InAs0.25P0.75/In0.5Ga0.5As0.875Sb0.125 on GaSb(110) by ML-HSE06 + spin-orbit coupling (remark: this method failed a lab check) → hole barrier from the first layer into the second -0.41 eV
amorphous Zr43Si38La19 oxynitride with 15% N by ML-r2SCAN+rVV10 (remark: a learned potential made the glass) → Young's modulus 105 GPa